Estimated by a model fitted to DFT

formula & space group & system & method & diffusion barrier [eV] \\
\hline
AlAs & F-43m & mobile interstitial Si carrying total charge +2, zinc-blende & ML-estimated r2SCAN & 1.02 \\
SiO2 & P3221 & Ge_int with charge -2, α-quartz & ML-estimated r2SCAN & 1.07 \\